Surrogate-model predictions for real and hypothetical materials

With ML-r2SCAN with HSE06 band edges, we obtain for indium incorporated on the cadmium sublattice (InCd) in cadmium germanium nitride [No. 33] (remark: further charges may be stable) a (1+/0) donor level above the valence band of 2.22 eV. With ML-HSE06, we obtain for Ce on Mg's site in MgGa2Te2S2 [R-3m] (remark: further charges may be stable) a (1+/0) donor level above the valence band of 2.12 eV. Calculations on bromine incorporated on the selenium sublattice (BrSe) in ordered GeSe0.5S0.5 [No. 26] with ML-HSE06 (remark: further charges may be stable) yield a (1+/0) donor level above the valence band of 1.42 eV. With ML-DD-RSH-CAM, we obtain for cobalt incorporated on the phosphorus sublattice (CoP) in BaP3 [No. 12] (remark: further charges may be stable) a (1+/0) donor level above the valence band of 0.11 eV. With ML-HSE06, we obtain for a tin vacancy (VSn) in SnO2Se2Cl8 [No. 15] (remark: further charges may be stable) a (1+/0) donor level above the valence band of 1.12 eV. Calculations on niobium incorporated on the hafnium sublattice (NbHf) in ordered Hf0.875Zr0.125O2 [No. 2] with ML-DD-RSH-CAM (remark: further charges may be stable) yield a (1+/0) donor level above the valence band of 4.11 eV. With ML-HSE06, we obtain for chromium incorporated on the magnesium sublattice (CrMg) in AgMg2AlTe4 [No. 121] (remark: further charges may be stable) a (1+/0) donor level above the valence band of 0.17 eV. Calculations on a sulfur self-interstitial (S(i)) in Li2AgSbS4 [No. 34] with ML-r2SCAN+rVV10 with HSE06 band edges (remark: further charges may be stable) yield a (1+/0) donor level above the valence band of 0.56 eV. Calculations on Mo vacancy in CsGaMo2O8 [C2/m] with ML-HSE06 (remark: further charges may be stable) yield a (1+/0) donor level above the valence band of 3.16 eV. With ML-r2SCAN with HSE06 band edges, we obtain for a lithium-on-calcium antisite defect (LiCa) in Li2BaCaP2 [No. 164] (remark: further charges may be stable) a (1+/0) donor level above the valence band of 0.01 eV. Calculations on vanadium incorporated on the magnesium sublattice in magnesium cyanamide [No. 194] with ML-HSE06 (remark: further charges may be stable) yield a (1+/0) donor level above the valence band of 2.03 eV. With ML-r2SCAN+rVV10 with HSE06 band edges, we obtain for F on S's site in BaPdS2 [Cmcm] (remark: further charges may be stable) a (1+/0) donor level above the valence band of 0.78 eV. With ML-r2SCAN with HSE06 band edges, we obtain for fluorine incorporated on the oxygen sublattice (FO) in ordered Mg0.2Zn0.8O [No. 156] (remark: further charges may be stable) a (1+/0) donor level above the valence band of 2.69 eV. Calculations on interstitial H in BaAg2MgV2O8 [P-3] with ML-HSE06 (remark: further charges may be stable) yield a (1+/0) donor level above the valence band of 2.72 eV. Calculations on thulium incorporated on the calcium sublattice (TmCa) in CaSc2TiO6 [No. 146] with ML-r2SCAN with HSE06 band edges (remark: further charges may be stable; 4f levels left out) yield a (1+/0) donor level above the valence band of 4.12 eV. Calculations on oxygen incorporated on the selenium sublattice (OSe) in AgGaP2Se6 [No. 163] with ML-r2SCAN+rVV10 with HSE06 band edges (remark: further charges may be stable) yield a (1+/0) donor level above the valence band of 0.15 eV. With ML-HSE06, we obtain for Zr on Cu's site in Cu2CdGeSe2S2 [Fmm2] (remark: further charges may be stable) a (1+/0) donor level above the valence band of 1.19 eV. With ML-r2SCAN with HSE06 band edges, we obtain for zirconium incorporated on the yttrium sublattice (ZrY) in yttrium oxyfluoride [No. 166] (remark: further charges may be stable) a (1+/0) donor level above the valence band of 5.52 eV. Calculations on copper incorporated on the magnesium sublattice (CuMg) in Li2MgBr4 [No. 65] with ML-HSE06 (remark: further charges may be stable) yield a (1+/0) donor level above the valence band of 0.41 eV. Calculations on a sulfur vacancy (VS) in Ba8TeSeS6 [No. 5] with ML-HSE06 (remark: further charges may be stable) yield a (1+/0) donor level above the valence band of 2.65 eV. With ML-r2SCAN with HSE06 band edges, we obtain for a strontium-on-hafnium antisite defect (SrHf) in strontium hafnium sulfide [No. 26] (remark: further charges may be stable) a (1+/0) donor level above the valence band of 0.41 eV. With ML-DD-RSH-CAM, we obtain for tin incorporated on the indium sublattice (SnIn) in Ba4In2Te2Se5 [No. 127] (remark: further charges may be stable) a (1+/0) donor level above the valence band of 1.81 eV. With ML-HSE06, we obtain for silicon incorporated on the boron sublattice (SiB) in silver orthoborate [No. 167] (remark: further charges may be stable) a (1+/0) donor level above the valence band of 1.32 eV. With ML-DD-RSH-CAM, we obtain for an interstitial hydrogen atom (H(i)) in ordered Al0.75Ga0.25As [No. 215] (remark: further charges may be stable) a (1+/0) donor level above the valence band of 1.12 eV.